Estimated by a model fitted to DFT

According to estimated r²SCAN+rVV10, CsAgO(101) (I4/m) with a Hf3Si2(111) (P4/mbm) overlayer (remark: this method failed a lab check: work of separation) has an ideal work of separation of 1.81 J m-2.

At the estimated r²SCAN+rVV10 level, WC(10-10) (P-6m2) with a PaIr3(100) (Pm-3m) overlayer shows an ideal work of separation of 5.72 J m-2.

According to estimated r²SCAN+rVV10, SrPd5(0001) (P6/mmm) with a Ru(10-11) (P6_3/mmc) overlayer has an ideal work of separation of 4.34 J m-2.

According to estimated r²SCAN+rVV10, ZnSnP2(110) (I-42d) with a MnAl(001) (P4/mmm) overlayer (remark: this method failed a lab check: work of separation) has an ideal work of separation of 2.27 J m-2.

According to estimated r²SCAN+rVV10, SrZnF4(001) (I4_1/a) with a NdSe(100) (Fm-3m) overlayer (remark: this method failed a lab check: work of separation) has an ideal work of separation of 1.1 J m-2.

At the estimated r²SCAN+rVV10 level, P-4m2 InGaSb2(001) [zincblende (100)] on R-3m CuAlO2(01-12) shows an ideal work of separation of 0.46 J m-2.

At the estimated r²SCAN+rVV10 level, Cs2HgO2(001) (I4/mmm) with a V3B2(110) (P4/mbm) overlayer (remark: this method failed a lab check: work of separation) shows an ideal work of separation of 0.59 J m-2.

According to estimated r²SCAN+rVV10, Ag(111) bonded to Al2O3(01−12) (corundum structure) (remark: this method failed a lab check: a work of adhesion's change between two substrates) has an ideal work of separation of 0.82 J m-2.